compound & space group & case & theory & remark & result \\
\hline
ZnBeSe2 & I-42d, #122 & Se_Zn & ML-DD-RSH-CAM & further charges may be stable & (0/-1) acceptor level above the valence band 2.37 eV \\
interface of GaAsP (P content 87.5%) with ZnMgSe (Zn content 87.5%), pseudomorphic on InP(001) & - & - & ML-HSE06+SOC & this method failed a lab check & valence band lineup (GaAs0.125P0.875 measured from Zn0.875Mg0.125Se) 0.78 eV \\